compound	symmetry	system	functional	result
W3Al2Si4 (101)	#5	-	ML-RPBE	RPBE-calculated oxygen adsorption energy ΔE_O* -1.1 eV
ZrMn4In8 (100)	#139	-	an ML model of the study of adsorption in HSE06 (starting from r2SCAN's structures)	O adsorption energy (HSE06) -0.7 eV
Co2IrAl (110)	#225	-	ML-RPBE	RPBE-calculated oxygen adsorption energy ΔE_O* -0.1 eV
Y3Rh2Ir (001)	#75	-	ML-r²SCAN	r²SCAN ΔE_ads(S) -3.2 eV
CaPd3Au2 (21-31)	#191	-	ML-r²SCAN	r²SCAN ΔE_ads(O) 0.4 eV
Hf5Fe4Ag	P4/mmm	(115) surface	ML-RPBE	RPBE-calculated oxygen adsorption energy ΔE_O* -2.6 eV
TiV2Al (102)	#131	-	ML-RPBE	CO adsorption energy (RPBE) -2.6 eV
YBi5	P6/mmm	(10-10) surface	ML-RPBE	OH adsorption energy (RPBE) -0.7 eV
Ca7LaPt2	C2	(201) surface	an ML model of the study of adsorption in HSE06+D4 (starting from r2SCAN+rVV10's structures)	energy change on hydrogen adsorption using the HSE06 hybrid functional with Grimme's D4 dispersion -0.9 eV
CdZnGe2As4	I-42m	(102) surface	an ML model of the study of adsorption in HSE06+D4 (starting from r2SCAN's structures)	energy change on oxygen adsorption using the HSE06 hybrid functional with Grimme's D4 dispersion 0.7 eV
ZrScSe (001)	#129	-	an ML model of the study of adsorption in HSE06+D4 (starting from r2SCAN's structures)	ΔE_ads(CO) at the HSE06-D4 level -1.2 eV
RuTaO4 (100)	#109	-	ML-r²SCAN	ΔE_OH* (r2SCAN) -0.6 eV